Machine-learning estimates, not calculations

formula; theory; remark; work of separation [J/m²]
hexagonal Co (0001)/hexagonal AlB2 (10-12) stack; ML-estimated r2SCAN+rVV10; -; 3.84
perovskite Ti3AlN (110)/orthorhombic Si2CN4 (100) stack; ML-estimated r2SCAN+rVV10; this method failed a lab check: work of separation; 2.81
bcc Nb (111)/1T-PdTe2 (0001) stack; ML-estimated r2SCAN+rVV10; -; 2.92
rhombohedral Ni3Se2 (01-12)/orthorhombic ScGe2 (021) stack; ML-estimated r2SCAN+rVV10; -; 1.89
hexagonal Nb3S4 (10-10)/rhombohedral NiTiO3 (10-11) stack; ML-estimated r2SCAN+rVV10; this method failed a lab check: work of separation; 1.35
cubic HoTl (110)/L12 NbIr3 (100) stack; ML-estimated r2SCAN+rVV10; -; 4.23
tetragonal BaHfN2 (001)/cubic CaO (100) stack; ML-estimated r2SCAN+rVV10; -; 0.59
RuAl (110) bonded to α-MoB-structured WB (110); ML-estimated r2SCAN+rVV10; this method has passed no lab check, and failed one on pairs that react; 4.05
cubic GaAs (100)/hexagonal CuAlO2 (10-10) stack; ML-estimated r2SCAN+rVV10; -; 0.69
hexagonal La (0001)/hexagonal Sc5Ge3 (10-11) stack; ML-estimated r2SCAN+rVV10; -; 2.12
Im-3m Fe(110) on Pnma Co2Si(001); ML-estimated r2SCAN+rVV10; -; 4.24
α-W (110)/hexagonal PtSb (10-11) stack; ML-estimated r2SCAN+rVV10; -; 3.41